{"formula": "Hg₀.₅Zn₀.₁₂₅Mg₀.₃₇₅S₀.₃₇₅Se₀.₅Te₀.₁₂₅/MgSe₀.₇₅S₀.₂₅ interface grown on InP(001)", "xc": "ML-HSE06 with spin–orbit coupling", "remark": "this method failed a lab check", "valence band offset of Hg₀.₅Zn₀.₁₂₅Mg₀.₃₇₅S₀.₃₇₅Se₀.₅Te₀.₁₂₅ with respect to MgS₀.₂₅Se₀.₇₅ [eV]": 1.02}
{"formula": "rhombohedral BaTiF₆ (01-12)/hexagonal MoSe₂ (0001), lattice match 2", "xc": "ML-r²SCAN+rVV10 with HSE06 band edges", "valence band offset of BaTiF₆ with respect to MoSe₂ [eV]": -5.07}
{"formula": "C₁₉H₁₃N₅O₂", "sg": "Cc, no. 9", "case": "(100) surface", "xc": "ML-r2SCAN", "specific surface energy [J/m2]": 0.07}
{"formula": "a-Ba-K-Si-O-N (cation ratio Ba:K:Si = 55:33:12, N/(N+O) = 0.18)", "xc": "ML-r²SCAN+rVV10", "remark": "a learned potential made the glass", "density (d) [g/cm^3]": 4.65}
{"formula": "tetragonal MnO₂ (110) on orthorhombic Ca₂Si (100)", "xc": "ML-r²SCAN+rVV10", "remark": "this method failed a lab check", "work of separation [J/m2]": 3.05}
{"formula": "Ca4In6O13", "sg": "Iba2", "case": "(010) surface", "xc": "ML-r2SCAN", "ionization energy [eV]": 6.09}
{"formula": "amorphous Si64La30Mg6 oxide", "xc": "ML-r2SCAN", "remark": "a learned potential made the glass", "predicted band gap including tail states [eV]": 4.52}
{"formula": "I4/mcm Mo2B(001) on R-3m Ba2NF(10-14)", "xc": "ML-r²SCAN+rVV10 with HSE06 band edges", "remark": "this method failed a lab check", "Schottky barrier Φn [eV]": 0.22}
{"formula": "cubic Cu₃NbSe₄ (110)/hexagonal BaAgSb (10-10)", "xc": "ML-r²SCAN+rVV10 with HSE06 band edges", "valence band offset of Cu₃NbSe₄ with respect to BaAgSb [eV]": -1.66}
{"formula": "GaNbSbO₅", "sg": "P1, no. 1", "case": "V_O defect", "xc": "ML-r²SCAN with HSE06 band edges", "remark": "further charges may be stable", "(1+/0) donor level above the valence band [eV]": 0.70}
{"formula": "KSmTe₂", "sg": "Cmmm, no. 65", "xc": "ML-HSE06", "optical dielectric constant": 5.96}
{"formula": "Nb₃Ga", "sg": "Pm-3n, no. 223", "case": "neutral V_Nb defect, Nb-rich conditions", "xc": "ML-r2SCAN", "energy of formation [eV]": 1.85}
{"formula": "Ni₆BiSb₅", "sg": "P-62m, no. 189", "xc": "ML-r2SCAN", "bulk resistivity at room temperature [μΩ-cm]": 15.4}
{"formula": "Zn₀.₀₆₂₅Mg₀.₉₃₇₅S₀.₈₇₅Se₀.₁₂₅/AlP₀.₅As₀.₅ interface grown on GaAs₀.₈₁₂₅P₀.₁₈₇₅(001)", "xc": "ML-HSE06 with spin–orbit coupling", "remark": "this method failed a lab check", "valence band offset of Zn₀.₀₆₂₅Mg₀.₉₃₇₅S₀.₈₇₅Se₀.₁₂₅ with respect to AlAs₀.₅P₀.₅ [eV]": -1.73}
{"formula": "carbon (C)", "sg": "R-3m, no. 166", "case": "dilute Sc impurity", "xc": "ML-r²SCAN+rVV10", "enthalpy of solution from the pure element [eV]": 4.77}
{"formula": "MoSi₂ in contact with AlAs (001)", "xc": "ML-r2SCAN", "specific interfacial energy [J/m2]": 2.14}
{"formula": "Lu₇ScCu₅Pd₃₅Pt₁₆", "sg": "Pmn2₁, no. 31", "xc": "ML-r2SCAN", "plasma frequency [eV]": 3.02}
{"formula": "amorphous In54Ga41Hf5 oxide", "xc": "ML-r²SCAN+rVV10", "remark": "a learned potential made the glass", "Young's modulus [GPa]": 114}
{"formula": "a-Si-Sr-O-N (cation ratio Si:Sr = 81:19, N/(N+O) = 0.18)", "xc": "ML-r2SCAN", "remark": "a learned potential made the glass", "ΔE_form [eV/atom]": -2.62}
{"formula": "In₀.₁₈₇₅Al₀.₁₂₅Ga₀.₆₈₇₅As₀.₃₇₅P₀.₆₂₅/Al₀.₃₇₅Ga₀.₆₂₅As₀.₄₃₇₅Sb₀.₅₆₂₅ interface grown on InP(001)", "xc": "ML-HSE06 with spin–orbit coupling", "remark": "this method failed a lab check", "valence band offset of In₀.₁₈₇₅Al₀.₁₂₅Ga₀.₆₈₇₅As₀.₃₇₅P₀.₆₂₅ with respect to Al₀.₃₇₅Ga₀.₆₂₅As₀.₄₃₇₅Sb₀.₅₆₂₅ [eV]": -0.38}
{"formula": "TlRaBiTeO₆", "sg": "F-43m, no. 216", "xc": "ML-r²SCAN+rVV10", "effective mass of a hole (m*h) [m_e]": 0.73}
{"formula": "TiTa₃N₄", "sg": "Pm-3m, no. 221", "xc": "ML-r2SCAN", "modulus of rigidity (G) [GPa]": 146}
{"formula": "NaGa₂AsS₂", "sg": "P2₁, no. 4", "case": "Cl_S defect, optimal growth conditions for forming the defect", "xc": "ML-r²SCAN with HSE06 band edges", "remark": "further charges may be stable", "defect formation energy at mid-gap [eV]": 0.76}
{"formula": "Ba6Sr10Ca", "sg": "P-31m", "xc": "ML-r2SCAN", "modulus of rigidity (G) [GPa]": 6.0}